Compound, Space group, Method, C11 [GPa]
MnTa2S4, C2/m, ML-r²SCAN, 162